| formula | symmetry | system | method | remark | transition level above valence band (+1/0) [eV] |
|---|---|---|---|---|---|
| RuAs2 | P2_1/c, no. 14 | H in an interstitial position (H_{i}) | ML-r²SCAN with HSE06 band edges | further charges may be stable | 0.82 |
| Ag2CdSiTeSe3 | Cm, no. 8 | substitutional Pr on the Cd site (Pr_{Cd}) | ML-r²SCAN+rVV10 with HSE06 band edges | further charges may be stable; 4f levels left out | 1.16 |
| KTlO2 | R-3m, no. 166 | substitutional Cl on the O site (Cl_{O}) | ML-HSE06 hybrid DFT | further charges may be stable | 2.09 |
| Si2(CN2)N2 | Aea2, no. 41 | substitutional S on the N site (S_{N}) | ML-r²SCAN with HSE06 band edges | further charges may be stable | 2.72 |
| Ca3WO6 | R-3 | Tm on Ca's site | ML-r²SCAN with HSE06 band edges | further charges may be stable; 4f levels left out | 3.88 |
| C17H13N3O2S | P-1 | H vacancy | ML-r²SCAN+rVV10 with HSE06 band edges | further charges may be stable | 0.87 |
| In4GeO4 | Cmc2_1, no. 36 | vacant Ge site (Va_{Ge}) | ML-HSE06 hybrid DFT | further charges may be stable | 0.55 |
| TiO2 | P42/mnm | Nb on Ti's site | ML-r²SCAN with HSE06 band edges | further charges may be stable | 3.12 |